A fitted model's guesses for real and hypothetical materials (not first-principles results).

According to ML-DFT-r2SCAN, As2GeK3P15 [P-4] has a mean electron mass of 1.19 m_e.
At the ML-r2SCAN+rVV10 level, rubidium bromide [Pm-3m] shows a mean electron mass of 0.33 m_e.